ML-r²SCAN+rVV10 gives cubic DyH2 (110) grown on cubic CoSi2 (110), coincidence cell 2 (remark: this method failed a lab check) an interfacial work of separation of 2.5 J/m².
ML-r²SCAN+rVV10 with HSE06 band edges predicts that Cmcm TiSi2(010) on Pnma InSbS3(001) (remark: this method failed a lab check) has a barrier height Φ_Bn of 0.3 eV.
ML-r²SCAN predicts that the F–Cs antisite pair in Cs6F20Ge3Tl4W2 (P21/m) (charge: 0) has an energy required to interchange two atoms on nearby lattice sites of 2.5 eV.
ML-r²SCAN gives LiN4PaSr3 (Pnna) a formation energy from the elements of -1.2 eV atom⁻¹.
ML-HSEsol gives ScAc3Si3 (R3c) an estimated band gap of 0.1 eV.
ML-r²SCAN gives Al as a dilute alloying solute in titanium (P63/mmc) a solution energy relative to the elemental solute of -1.0 eV.
an ML model of a dielectric-dependent hybrid with spin–orbit coupling gives the junction between SrZrO3 and BaxCa1−xSnO3 (x = 0.5) on a (001) SrTiO3 substrate (remark: this method failed a lab check) a barrier height for electrons going from the first layer to the second layer of -1.9 eV.
ML-r²SCAN gives BCu2NiS4 (I-4) (remark: without LO-TO splitting) a highest optical phonon frequency at Γ of 617 cm-1.
ML-r²SCAN predicts that NaLiAl4Cu2O8 (Cm) has a hole mass of 5 m0.
ML-r²SCAN predicts that a (110) slab of Hf4NP3 (Pm-3m) has an E_surf of 1.2 J/m².
ML-r²SCAN+rVV10 predicts that Ag(111) on B-ended W2B(001) (CuAl2 structure) (remark: this method failed a lab check) has an interfacial work of separation of 2.4 J/m².
ML-HSE06 gives As4Ca3Mn3O16 (P21/c) an estimated band gap of 3.6 eV.
ML-r²SCAN+rVV10 predicts that a (110) slab of Ba3Mg4Pt5Tl (Pmc21) has a WF of 2.9 eV.
ML-HSE06 with spin-orbit coupling where it matters, averaged at 300 K, over all directions gives BeHgP4Si2 (P-1) a direction-averaged hole mass from HSE06 of 0.5 m0.
ML-r²SCAN gives Cs5F6K (C2/m) an electron band mass of 0.5 m0.
ML-r²SCAN predicts that a (11-20) slab of Be4OSe2Te (R3m) has a VBM depth below vacuum of 5.3 eV.
ML-r²SCAN predicts that Ca4Au2Sn (P1) has a formation energy from the elements of -0.7 eV atom⁻¹.
ML-r²SCAN gives a (100) slab of Fe2Rh3Ti5 (Ibam) a WF of 4.1 eV.
ML-r²SCAN with HSE06 band edges predicts that interstitial Li in K2LiAlP2 (Ibam) (in the growth that favours it most) (remark: further charges may be stable) has a defect formation energy E^f for a mid-gap Fermi level of 0.7 eV.
ML-r²SCAN+rVV10 gives a-Hf0.9Al0.05La0.05O1.52N0.29 (remark: a learned potential made the glass) an elastic modulus of 151 GPa.
ML-PBEsol gives BiS2Sc9Te4 (Amm2) an estimated band gap of 0.0 eV.
ML-r²SCAN with hybrid band edges gives the InAs/a-Zr2Er2O7 interface (remark: a learned potential made the glass; this method failed a lab check; 4f levels left out) a barrier height for electrons going from the semiconductor to the insulator of 3.2 eV.
ML-r²SCAN+rVV10 gives bilayer MgCl2 (remark: this method failed a lab check) a work of adhesion of 0.17 J/m².
ML-HSE06 with spin–orbit coupling gives the junction between InxGa1−xAs (x = 0.4375) and In0.1875Ga0.8125As0.5Sb0.5 on a (110) InP substrate (remark: this method failed a lab check) a barrier height for holes going from the first layer to the second layer of -0.5 eV.